| Formula | Space group | Theory | Width of the widest forbidden frequency range between phonon bands [cm^-1] |
|---|---|---|---|
| cubic AgFe2Ti4 | Fd-3m | ML-r2SCAN meta-GGA | 8 |